Surrogate-model predictions

Q: What does estimated r²SCAN+rVV10 give for Sc(0001) on C-ended WC(0001) (tungsten carbide structure) (remark: this method has passed no lab check, and failed one on pairs that react)?
A: The W_sep is 7.85 J/m^2.

Task: estimate the estimated r²SCAN+rVV10 result for cubic TiIr3(111)/cubic LaMg3(111).
Answer: W_sep 3.61 J/m^2

Q: What does estimated r²SCAN+rVV10 give for cubic TbHg(110)/tetragonal Sn(100)?
A: The W_sep is 1.75 J/m^2.

Q: What does estimated r²SCAN+rVV10 give for cubic LaCd(100)/rhombohedral CuGaO2(01-12) (remark: this method failed a lab check: work of separation)?
A: The W_sep is 1.85 J/m^2.

Q: What does estimated r²SCAN+rVV10 give for cubic Ta(110)/hexagonal TiSe(10-10)?
A: The W_sep is 2.79 J/m^2.

Task: estimate the estimated r²SCAN+rVV10 result for trigonal ZrTe2(0001)/rhombohedral SrCN2(11-20) (remark: this method failed a lab check: work of separation).
Answer: W_sep 0.36 J/m^2

Q: What does estimated r²SCAN+rVV10 give for orthorhombic Ga(100)/tetragonal MgF2(100) (remark: this method failed a lab check: work of separation)?
A: The W_sep is 0.31 J/m^2.

Task: estimate the estimated r²SCAN+rVV10 result for CaF2(110) covered by Ni(001) (remark: this method failed a lab check: a work of adhesion's change between two substrates).
Answer: W_sep 0.67 J/m^2

Task: estimate the estimated r²SCAN+rVV10 result for cubic NdCd(111)/tetragonal MnGa(001).
Answer: W_sep 2.62 J/m^2

Task: estimate the estimated r²SCAN+rVV10 result for orthorhombic CoGe2(110)/monoclinic Ba2TiO4(001) (remark: this method failed a lab check: work of separation).
Answer: W_sep 0.92 J/m^2

Q: What does estimated r²SCAN+rVV10 give for cubic DyH2(110)/cubic SrTl(110)?
A: The W_sep is 1.01 J/m^2.

Q: What does estimated r²SCAN+rVV10 give for orthorhombic AgCu2PS4(010)/trigonal SnS2(0001)?
A: The W_sep is 0.29 J/m^2.

Task: estimate the estimated r²SCAN+rVV10 result for Cmce CoGe2(201) on R-3m KYS2(10-14) (remark: this method failed a lab check: work of separation).
Answer: W_sep 0.62 J/m^2

Task: estimate the estimated r²SCAN+rVV10 result for orthorhombic NiB(111)/cubic Co2FeAl(110).
Answer: W_sep 4.35 J/m^2

Q: What does estimated r²SCAN+rVV10 give for ZnTiO3(0001) covered by Sn(100) (remark: this method failed a lab check: a work of adhesion's change between two substrates)?
A: The W_sep is 0.62 J/m^2.

Q: What does estimated r²SCAN+rVV10 give for cubic TiC(100)/tetragonal MgH2(110) (remark: this method failed a lab check: work of separation)?
A: The W_sep is 1.32 J/m^2.

Q: What does estimated r²SCAN+rVV10 give for P63/mmc Os(10-11) on Fd-3m LaNi2(110)?
A: The W_sep is 4.32 J/m^2.

Q: What does estimated r²SCAN+rVV10 give for tetragonal Ti5Se4(100)/orthorhombic Cu2SnTe3(010)?
A: The W_sep is 0.91 J/m^2.

Q: What does estimated r²SCAN+rVV10 give for Ga(010) on YB-ended YB2(11−21) (aluminium diboride structure) (remark: this method has passed no lab check, and failed one on pairs that react)?
A: The W_sep is 1.99 J/m^2.

Q: What does estimated r²SCAN+rVV10 give for tetragonal CrO2(101)/cubic TaC(100)?
A: The W_sep is 2.2 J/m^2.

Task: estimate the estimated r²SCAN+rVV10 result for Cmcm HfSi2(010) on C2/m Nb6C5(021).
Answer: W_sep 3.16 J/m^2

Q: What does estimated r²SCAN+rVV10 give for cubic ZnS(111)A/trigonal CaCd2P2(0001)?
A: The W_sep is 0.51 J/m^2.

Task: estimate the estimated r²SCAN+rVV10 result for tetragonal TaMoN(001)/cubic PbS(100) (remark: this method failed a lab check: work of separation).
Answer: W_sep 1.41 J/m^2

Task: estimate the estimated r²SCAN+rVV10 result for P4/nmm SrTiN2(001) on R-3m CaGa2As2(10-14).
Answer: W_sep 1.08 J/m^2